compound  symmetry  theory  result
BeMoN2  R3m  ML-r²SCAN, quasi-harmonic to first order  r2SCAN-calculated average linear thermal expansivity at room temperature 5.0 ppm/K
Pt4ZnB  P4/mcc  ML-r²SCAN, quasi-harmonic to first order  r2SCAN-calculated average linear thermal expansivity at room temperature 10.6 ppm/K
Ga6B  P-1  ML-DFT-r2SCAN  average linear thermal expansion coefficient at room temperature 16.8 ppm/K
LaRu2V2  I4/mmm  ML-DFT-r2SCAN  average linear thermal expansion coefficient at room temperature 7.2 ppm/K
SrO2  P3m1  ML-DFT-r2SCAN  average linear thermal expansion coefficient at room temperature 16.0 ppm/K
Sc2MnPd  Fm-3m  ML-r²SCAN, quasi-harmonic to first order  r2SCAN-calculated average linear thermal expansivity at room temperature 13.9 ppm/K
LuAG (Lu3Al5O12)  -  ML-DFT-r2SCAN  average linear thermal expansion coefficient at room temperature 6.8 ppm/K
RaSiSe3  Pnma  ML-r²SCAN, quasi-harmonic to first order  r2SCAN-calculated average linear thermal expansivity at room temperature 19.3 ppm/K
Co4AlC3  P63/mmc  ML-DFT-r2SCAN  average linear thermal expansion coefficient at room temperature 8.7 ppm/K
Hf2RuGa2  P4/mbm  ML-r²SCAN, quasi-harmonic to first order  r2SCAN-calculated average linear thermal expansivity at room temperature 8.2 ppm/K
Ca2Mg3F10  Cc  ML-DFT-r2SCAN  average linear thermal expansion coefficient at room temperature 15.9 ppm/K
AgZn2GaS4  Pmn21  ML-DFT-r2SCAN  average linear thermal expansion coefficient at room temperature 7.9 ppm/K